Estimates, from a fitted model

For each compound: ML-estimated stiffness coefficient C12 [gigapascals]; ML-estimated Young's modulus [GPa]; ML-estimated linear thermal expansion coefficient [10⁻⁶/K]; ML-estimated Debye θ [K]
Ca1 F3 Li1 (Pm-3m): 39.1 110 25 550
F2: 3.57 9 44 157
Au1 Rh1: 184 160 11 249
Er3.85Sm0.15FeGa12: 47.3 130 17 316
In0.92Ba0.08: 28.2 39 24 152
SnNi2: 129 140 15 309
CaCoPd: 65 100 16 274
PtC: 181 210 9 319